At the ML-HSE06 level, Ta₀.₆₇Si₀.₂₅Y₀.₀₈O₂.₂₉₅ glass (remark: a learned potential made the glass) shows a predicted band gap including tail states of 4.8 eV. According to ML-r2SCAN+D3, Sb₀.₁₅Se₀.₂₄S₀.₆₁ glass (remark: a learned potential made the glass) has a per-atom formation energy of 0.0 eV per atom. At the ML-r²SCAN level, CaScZn₁₇ (R3m) shows a heat of formation of -0.2 eV per atom. According to ML-HSE06+SOC, In₀.₃₁₂₅Ga₀.₆₈₇₅As₀.₃₁₂₅Sb₀.₆₈₇₅/In₀.₅Ga₀.₅As₀.₄₃₇₅Sb₀.₅₆₂₅, (001) orientation, at the in-plane lattice constant of InP (remark: this method failed a lab check) has a valence-band offset (In₀.₃₁₂₅Ga₀.₆₈₇₅As₀.₃₁₂₅Sb₀.₆₈₇₅ minus In₀.₅Ga₀.₅As₀.₄₃₇₅Sb₀.₅₆₂₅) of 0.1 eV. At the ML-r2SCAN+rVV10 with HSE06 band edges level, tetragonal BaZrN₂ (001) contacted by cubic Rh (111) (remark: this method failed a lab check) shows an E_c − E_F at the interface of 1.0 eV. According to ML-r2SCAN+rVV10, Ba₂As₂O₅ (Pca2₁) has a bulk modulus B_0 of 46 GPa. At the ML-r²SCAN level, the In₅Sn₄Bi₂ (100) surface (C2/m) shows a work function φ of 4.1 eV. At the ML-r²SCAN level, BeV2O6 (C2/m) shows a shear modulus of 35 GPa. According to ML-r2SCAN+rVV10, Cs₃Tm₁₁Te₁₈ (C2/m) has a hole effective mass of 0.6 m0. According to ML-r2SCAN+rVV10, cubic Sc₃InN (100) deposited on tetragonal BaWO₄ (001) (remark: this method failed a lab check) has an ideal work of separation (W_sep) of 1.5 J/m2. According to ML-r2SCAN+rVV10, cubic LiBr (110) deposited on cubic BeTe (110) (remark: this method failed a lab check) has an ideal work of separation (W_sep) of 0.7 J/m2. According to ML-r2SCAN+rVV10 with HSE06 band edges, rhombohedral BiFeO₃ (112̄0) contacted by cubic CoAl (110) (remark: this method failed a lab check) has an E_c − E_F at the interface of 1.1 eV. According to ML-r2SCAN+rVV10, cubic Cu₂O (111) deposited on trigonal GaPO₄ (0001), coincidence cell 2 (remark: this method failed a lab check) has an ideal work of separation (W_sep) of 1.9 J/m2. According to ML-r²SCAN, LiZnCu₂Ge₂PS₅ (Pc) has a predicted E_g of 1.3 eV. According to ML-r2SCAN with HSE06's shift, Ge₀.₁₅Si₀.₀₉As₀.₀₃Se₀.₇₃ glass (remark: a learned potential made the glass; this method failed a lab check) has a predicted Tauc gap of 1.8 eV. At the ML-r2SCAN+rVV10 with HSE06 band edges level, S-site N (N_S) in Ga₂V₂S₅ (P3̄m1) (remark: further charges may be stable) shows a (0/−) defect level above the top of the valence band of 0.5 eV. At the ML-r2SCAN+rVV10 with HSE06 band edges level, trigonal CaMg₂Sb₂ (0001) contacted by cubic ScPt₃ (111) (remark: this method failed a lab check) shows an E_c − E_F at the interface of 0.6 eV. According to ML-HSE06, O-site F (FO) in Pb₅Ti₅O₁₄ (P1) (remark: further charges may be stable) has a (+/0) defect level above the top of the valence band of 0.9 eV. At the ML-r2SCAN+U level, LiBa₂ScO₄ (P4/mmm) shows a shear modulus of 43 GPa. At the ML-r2SCAN with HSE06 band edges level, a Cs monovacancy (VCs) in Cs₂Al₂In₂SiP₆ (P4̄m2) (remark: further charges may be stable) shows a (0/−) defect level above the top of the valence band of 0.1 eV. At the ML-r2SCAN+U level, VCr₃(PO₄)₆ (P1) shows an electron effective mass m* of 6 m0. According to ML-r2SCAN+D4, the HoNHCl (0001) surface (R3̄m) (remark: 4f levels left out) has a VBM depth below vacuum of 7.0 eV. According to ML-r²SCAN, Mn3Ca on amorphous HfO2 (remark: a learned potential made the glass; this method failed a lab check) has an effective workfunction Φ_eff of 3.3 eV. At the ML-r2SCAN+rVV10 level, glassy In₀.₅₉Mg₀.₂₂Ga₀.₁₉ (remark: a learned potential made the glass) shows a tensile modulus of 42 GPa. According to ML-r²SCAN, the As–In antisite pair in In₄As₂N (Fd3̄m) (charge: 0) has a swap energy ΔE_swap for two nearby atoms of 1.4 eV. At the ML-r²SCAN level, amorphous Y81N19 oxynitride with 60% N (remark: a learned potential made the glass) shows a low-frequency dielectric constant of 22. At the ML-r2SCAN+rVV10 level, Fm-3m KCl(100) on P63/mmc PdTe(10-10) (remark: this method failed a lab check) shows an ideal work of separation (W_sep) of 0.2 J/m2. At the ML-r2SCAN+rVV10 level, Ag₄MnSe₄ (I4̄2m) (remark: without LO-TO splitting) shows a highest Γ-point phonon frequency of 239 1/cm. According to ML-r2SCAN+rVV10, RbIrH2Cl8 (P-1) has a hole effective mass of 6 m0. At the ML-LDA level, NiSi₂Ge₂ (P3̄m1) shows a bulk modulus B_0 of 105 GPa. According to ML-r²SCAN, AcTe₂Se (Cmcm) has a heat of formation of -1.4 eV per atom. At the ML-r2SCAN with hybrid band edges level, amorphous Y0.6Hf0.4O0.91C0.39 on Si (remark: a learned potential made the glass; this method failed a lab check) shows a conduction band discontinuity (Y₀.₆Hf₀.₄O₀.₉₁C₀.₃₉ minus Si) of 1.2 eV.